At the ML-HSE level, CsNbWO5F2 (P1) shows a predicted E<sub>gap</sub> of 4.02 eV.